Rough figures, taken from calculations and perturbed at random.

Using approximate r²SCAN+rVV10 with HSE06 band edges, we find that the conduction band lineup (LaOBr measured from PtSTe) for LaOBr/PtSTe bilayer is about 1.6 eV.
Our approximate r²SCAN estimate of the diffusional activation energy for Va_{W}-mediated Mg_{W} diffusion in W is 5.52 eV.
Estimated rigid work of separation for crystalline Au on amorphous Al2O3 (remark: a learned potential made the glass) (approximate r²SCAN): 0.0 J/m².
The E_seg (relative to bulk AlAs) obtained with approximate HSE for interfacial Cd occupying Al or Ga lattice sites in the AlAs/GaAs(001) heterostructure (1.56×10¹⁴ per cm²) is about -0.10 eV.
Note that the approximate r²SCAN (Ansatz, on a learned potential's structure, mesh ang: 24) segregation energy per defect for the Ir Σ13(134) GB with interstitial C (site 3), substitutional F (expanded site) and substitutional O (compressed site) is -1.19 eV.
The binding energy of the complex ((F_{O}–Va_{N})^{+2} from F_{O}^{+1} + Va_{N}^{+1}, isolated defects minus complex) that approximate HSE assigns to a vacant N site neighboring a F-for-O substitution in sinoite (Si2N2O) (remark: F_O–v_N can rearrange into a lower defect; v_N can rearrange into a lower defect) is -0.50 eV.
Entry for Ga interstitial migration in SiC (P63mc, 4H, triply positive): approximate r²SCAN upper-bound migration barrier for 3D percolation = 2.65 eV.
Going by approximate r²SCAN, the energy of segregation from the germanium interior to the interface for substitutional Se on the Ge site at the GaAs/Ge(001) interface (1.55×10¹⁴ per cm²) should be -0.4 eV.
Evaluating the valence band lineup (Ba2ZnAs2 measured from MgF2) for Ba2ZnAs2(110) on a MgF2(110) substrate with approximate r²SCAN+rVV10 with HSE06 band edges gives about 8.17 eV.
Modelling Fe interstitial migration in Al2O3 (R-3c, corundum, doubly positive) (remark: At the highest saddle the closed shell isn't the lowest electronic state; If the spin changes on the way, to 4 unpaired electrons, the barrier in r2SCAN could be as low as 3.06 eV; If the spin changes on the way, to 4 unpaired electrons, the barrier in HSE06 could be as low as 2.54 eV; If the spin changes on the way, to 2 unpaired electrons, the barrier in r2SCAN in the smaller cell could be as low as 3.61 eV) with approximate HSE, one finds that the energy barrier for migration along [0 0 1] is about 4.74 eV.
Within the approximate r²SCAN approximation, the impurity energy on the Ga sublattice in the first atomic plane of Al0.5Ga0.5As, referenced to the principal interfacial site for interfacial Fe occupying Al or Ga lattice sites in the Al0.5Ga0.5As/GaAs(001) heterostructure (1.56×10¹⁴ per cm²) takes the value about 0.03 eV.
The short answer is that the approximate HSE binding energy of the complex (neutral pair from neutral constituents, isolated defects minus complex) for a Ti-for-Si substitution neighboring a B-for-Si substitution in beta-Si3N4 is about -0.09 eV.
For a N-for-O substitution neighboring a F-for-O substitution in bixbyite In2O3 (Ia-3) (remark: F_O–N_O(+5) may not be converged), the E(+5/+4) - E_VBM expected from approximate HSE is about 0.86 eV.
